# Properties predicted by machine learning for real and hypothetical materials (not calculations)

With ML-HSE, we obtain for Cr2AsTaO6 (space group R3) an estimated band gap of 2.7 eV. With ML-HSE, we obtain for Li5Cu10Se8 (space group P4/m) an estimated band gap of 0.0 eV. With ML-HSE, we obtain for Sm3Bi5O12 (space group I41/acd) (remark: 4f levels left out) an estimated band gap of 3.5 eV. With ML-HSE, we obtain for NaSbP2O7 (space group P21) an estimated band gap of 5.6 eV. With ML-HSE, we obtain for Cu2InVSe4 (space group Ama2) an estimated band gap of 1.6 eV. With ML-HSE, we obtain for C8H14S4O (space group P-1) an estimated band gap of 4.0 eV. With ML-HSE, we obtain for Rb2K2US4 (space group C2/m) an estimated band gap of 2.5 eV. With ML-DD-RSH-CAM with spin-orbit coupling, we obtain for CsKAgSeBr (space group Cmc21) an estimated band gap of 2.4 eV. Calculations on SrSc2TiS6 (space group C2/c) with ML-HSE yield an estimated band gap of 2.0 eV. With ML-HSE, we obtain for Ga6Ni3IrPd2Cl12 (space group C2/m) an estimated band gap of 0.9 eV. With ML-HSE, we obtain for La4IrTe2Se (space group P2/m) an estimated band gap of 0.0 eV. With ML-HSE, we obtain for FrBiTe2As4S30 (space group P63/mmc) an estimated band gap of 2.4 eV. Calculations on Ra3U2N6 (space group Pmmm) with ML-HSE yield an estimated band gap of 1.7 eV. Calculations on Au2GaAlS4 (space group I-4) with ML-HSE yield an estimated band gap of 1.5 eV. With ML-HSE, we obtain for Ba3Sc2ThO9 (space group P-3m1) an estimated band gap of 0.0 eV. Calculations on Rb3Au3Sb2 (space group R-3m) with ML-HSE yield an estimated band gap of 1.6 eV. Calculations on Ti3Cu2Ag4Se6S3 (space group P3m1) with ML-HSE yield an estimated band gap of 0.8 eV. Calculations on TiGe2N4 (space group I-42d) with ML-HSE yield an estimated band gap of 3.4 eV. Calculations on CdAuS (space group C2/m) with ML-HSE yield an estimated band gap of 1.4 eV. With ML-HSE, we obtain for K3Sr2PaS6 (space group C2/m) an estimated band gap of 3.5 eV. Calculations on NpO(AsO4) (space group Pca21) with an ML model of an optimally tuned hybrid with spin-orbit coupling yield an estimated band gap of 4.4 eV. With ML-DD-RSH-CAM with spin-orbit coupling, we obtain for Li2CaSiSO3 (space group Fddd) an estimated band gap of 6.9 eV. With ML-HSE, we obtain for AgCuZrSe3 (space group Cmcm) an estimated band gap of 0.9 eV. Calculations on BiZnInS4 (space group P21/m) with ML-QSGW yield an estimated band gap of 2.6 eV.